Pt(111) on Li3PO4(010) (lithiophosphate structure)
functional: ML-r²SCAN+rVV10 with HSE06 band edges
barrier height Φ_Bn: 5.10 eV

BaO-terminated BaSnO3(001)–Pd(111) interface
functional: ML-r²SCAN+rVV10 with HSE06 band edges
barrier height Φ_Bn: 0.45 eV